Estimated by a model fitted to DFT

| Formula | Symmetry | Case | Functional | Remark | 0/-1 thermodynamic level (from VBM) [eV] |
|---|---|---|---|---|---|
| monoclinic HfO2 | P21/c | B_Hf substitution next to an O interstitial | ML-HSE06 | shallow levels aren't counted | 1.66 |